Estimated by a model fitted to DFT

| crystal | method | remark | work of separation [J/m²] |
|---|---|---|---|
| Ag(111) on Ni2B(101) (CuAl2 structure) | surrogate r²SCAN+rVV10 | this method has passed no lab check, and failed one on pairs that react | 2.82 |
| zircon-type HfSiO4 (100) on cubic ErAuSn (110) | surrogate r²SCAN+rVV10 | - | 1.46 |
| Pm-3m NiAl(110) on P63mc CdS(10-10) | surrogate r²SCAN+rVV10 | this method failed a lab check: work of separation | 1.17 |
| Pm-3m HoMg(110) on Fd-3m Si(100) | surrogate r²SCAN+rVV10 | this method failed a lab check: work of separation | 2.68 |
| Fm-3m Al(110) on R-3c GaF3(10-14) | surrogate r²SCAN+rVV10 | this method failed a lab check: work of separation | 1.72 |
| monoclinic LaTaO4 (100) on α-SrTa2O6 (100) | surrogate r²SCAN+rVV10 | - | 1.37 |
| Pm-3m ScPt3(100) on Fd-3m LaRu2(111) | surrogate r²SCAN+rVV10 | - | 3.45 |
| CsCl-type YbIn (110) on rhombohedral RbTmO2 (10-14) | surrogate r²SCAN+rVV10 | this method failed a lab check: work of separation | 1.12 |
| trigonal HfTe2 (0001) on cubic K2PdCl6 (111) | surrogate r²SCAN+rVV10 | this method failed a lab check: work of separation | 0.26 |
| ε-Cu15Si4 (110) on tetragonal Hf3Ge2 (111) | surrogate r²SCAN+rVV10 | - | 3.68 |
| Pm-3m BaMoO3(100) on P63mc MoN(10-10) | surrogate r²SCAN+rVV10 | - | 3.42 |
| half-Heusler TaRuSb (110) on orthorhombic GdAlO3 (001) | surrogate r²SCAN+rVV10 | - | 1.61 |
| tetragonal Zr3Te (110) on hexagonal Hf5Ge3 (10-10) | surrogate r²SCAN+rVV10 | - | 3.76 |
| Al3Sc(111) on LaGaO3(010) (orthorhombic perovskite structure) | surrogate r²SCAN+rVV10 | this method failed a lab check: a work of adhesion's change between two substrates | 2.62 |
| B2 ErMg (110) on cubic LaRh2 (110) | surrogate r²SCAN+rVV10 | - | 3.18 |
| CoSi2 (111) with a RuAl (110) overlayer | surrogate r²SCAN+rVV10 | this method has passed no lab check, and failed one on pairs that react | 3.89 |